C9H11N3O2 [P-1]
functional: ML-DFT (r2SCAN)
me*: 6.1 mₑ

Sr₃TiO₅ [No. 140]
functional: ML-r2SCAN, without spin-orbit coupling, over all directions
me*: 2.03 mₑ

RbPd₂O₄(IO₃)₃ [No. 46]
functional: ML-DFT (r2SCAN)
me*: 2.27 mₑ

Sr₃GeO₅ [No. 140]
functional: ML-DFT (r2SCAN)
me*: 0.41 mₑ

Cs₂InBr₅ [No. 123]
functional: ML-HSE06 with spin-orbit coupling where it matters, over all directions
me*: 0.47 mₑ

Ca₂PbBr₂Cl₄ [No. 158]
functional: ML-r2SCAN+rVV10
me*: 0.92 mₑ

Zr₅Cr₃Ag₅Au₂S₂₀ [No. 2]
functional: ML-DFT (r2SCAN)
me*: 1.61 mₑ

PtGeIr₂S₄ [No. 9]
functional: ML-DFT (r2SCAN)
me*: 0.81 mₑ

As₃VO₇ [No. 2]
functional: ML-DFT (r2SCAN)
me*: 8.8 mₑ

ZrZn₂₂Cu₂Se₂₃ [No. 11]
functional: ML-DFT (r2SCAN)
me*: 0.231 mₑ

RbLiZrSe3 [P21/m]
functional: ML-r2SCAN+rVV10
me*: 0.92 mₑ

LiMnI₃ [No. 72]
functional: ML-r2SCAN+U+rVV10
me*: 3.0 mₑ

C₁₃H₉F₄I₂NOS [No. 4]
functional: ML-r2SCAN+rVV10
me*: 6.0 mₑ

hydrogen bromide [No. 36]
functional: ML-r2SCAN+rVV10
me*: 0.44 mₑ

Cs₂OsBr₆ [No. 225]
functional: ML-r2SCAN+rVV10
me*: 5.9 mₑ

Na₂PbPuTe₄ [No. 10]
functional: ML-r2SCAN+rVV10
me*: 8.2 mₑ